Estimates for ideal, clean interfaces

At the ML-r2SCAN+rVV10 level, B2 HoRh (100) on tetragonal Ba2SnO4 (001) (remark: this method failed a lab check: work of separation) shows a work of interfacial separation of 1.21 J/m^2.